ML-DFT-HSE06 predicts that amorphous Se28As17Te55 (remark: a learned potential made the glass) has a predicted gap without tail states of 1.38 eV.
ML-DFT-r2SCAN predicts that amorphous As82Al18 oxide (remark: a learned potential made the glass) has a predicted gap with tail states of 3.39 eV.
ML-DFT-r2SCAN gives amorphous Si39Al38Sr23 oxide (remark: a learned potential made the glass) a predicted gap with tail states of 4.32 eV.
ML-DFT-HSE06 gives Si–Mg–Y–O glass (21.5 at.% Si, 9.8 at.% Mg, 6.4 at.% Y and 62.3 at.% O) (remark: a learned potential made the glass) a predicted gap with tail states of 5.65 eV.
ML-r2SCAN+D3 predicts that GaSiSeS glass (atomic ratio Ga:Si:Se:S = 35:14:16:35) (remark: a learned potential made the glass) has a predicted gap without tail states of 2.11 eV.
ML-DFT-HSE06 gives Mg–Si–Ti–O glass (23 at.% Mg, 15.6 at.% Si, 2.5 at.% Ti and 59 at.% O) (remark: a learned potential made the glass) a predicted gap with tail states of 4.78 eV.
ML-DFT-HSE06 gives GaAlTe glass (atomic ratio Ga:Al:Te = 30:26:44) (remark: a learned potential made the glass) a predicted gap without tail states of 1.95 eV.
ML-r2SCAN+D3 predicts that GeSiAsTe glass (atomic ratio Ge:Si:As:Te = 8:28:6:58) (remark: a learned potential made the glass) has a predicted gap without tail states of 1.25 eV.
ML-DFT-r2SCAN gives Si–Al–La–O glass (26.1 at.% Si, 7.3 at.% Al, 1.4 at.% La and 65.2 at.% O) (remark: a learned potential made the glass) a predicted gap with tail states of 4.54 eV.
ML-DFT-HSE06 gives Si–Ta–Sc–O–N glass (30.2 at.% Si, 3.2 at.% Ta, 1.8 at.% Sc, 52.5 at.% O and 12.3 at.% N) (remark: a learned potential made the glass) a predicted gap with tail states of 4.01 eV.
ML-DFT-HSE06 gives Al–La–Ti–O–N glass (24.5 at.% Al, 13.7 at.% La, 4.7 at.% Ti, 37.7 at.% O and 19.4 at.% N) (remark: a learned potential made the glass) a predicted gap with tail states of 3.61 eV.
ML-r2SCAN+D3 gives TeS glass (atomic ratio Te:S = 16:84) (remark: a learned potential made the glass) a predicted gap without tail states of 1.77 eV.